Machine-learning estimates, not calculations

Compound & Functional & Remark & Work of separation W_sep [J/m^2] \\
\hline
LaGaO3(100) covered by CuZn(110) & surrogate r²SCAN+rVV10 & this method failed a lab check: a work of adhesion's change between two substrates & 1.11 \\
Pnma Cr3C2(001) on P63/mmc Ho(10-10) & surrogate r²SCAN+rVV10 & - & 3.68 \\
Fd-3m LaRh2(110) on Pm-3m FeCo(110) & surrogate r²SCAN+rVV10 & - & 3.53 \\
tetragonal Pt2Si(101)/orthorhombic CaSO4(001) interface & surrogate r²SCAN+rVV10 & this method failed a lab check: work of separation & 0.36 \\
P-3m1 Ni2In3(01-11) on P63/mmc Dy(10-10) & surrogate r²SCAN+rVV10 & - & 2.49 \\
hexagonal WC(11-20)/fcc Cu(111) interface & surrogate r²SCAN+rVV10 & - & 3.54 \\
I4/mcm Fe2B(101) on Immm K2PtS2(011) & surrogate r²SCAN+rVV10 & this method failed a lab check: work of separation & 0.67 \\
I4/mmm NbPd3(001) on I-42d ZnGeP2(110) & surrogate r²SCAN+rVV10 & this method failed a lab check: work of separation & 3.04 \\
cubic InAs(110)/monoclinic SrSiO3(100) interface & surrogate r²SCAN+rVV10 & - & 0.65 \\
ZrC(110) covered by Ca(111) & surrogate r²SCAN+rVV10 & this method has passed no lab check, and failed one on pairs that react & 2.68 \\
hexagonal Ru(0001)/t-HfO2(101) interface & surrogate r²SCAN+rVV10 & this method failed a lab check: work of separation & 1.63 \\
tetragonal Th2N2Te(101)/orthorhombic PbBr2(001) interface & surrogate r²SCAN+rVV10 & - & 0.64 \\
rutile-type RuO2(100)/tetragonal BaTe3(100) interface & surrogate r²SCAN+rVV10 & this method failed a lab check: work of separation & 1.02 \\
hexagonal NbN(10-10)/orthorhombic Ag2SeO4(011) interface & surrogate r²SCAN+rVV10 & this method failed a lab check: work of separation & 0.86 \\
TaN-terminated ε-TaN-structured TaN(11−21) covered by Co(0001) & surrogate r²SCAN+rVV10 & this method has passed no lab check, and failed one on pairs that react & 3.49 \\
tetragonal Zr2Ni(101)/hexagonal Y5Ge3(10-10) interface & surrogate r²SCAN+rVV10 & - & 3.06 \\